Estimated by a model fitted to DFT

[ML-predicted HSE06] ferroelectric orthorhombic HfO2, nearest-neighbor pair of Sn replacing a Hf atom and a B atom occupying a Hf site: Fermi-level-dependent binding energy at the conduction band's bottom = -0.68 eV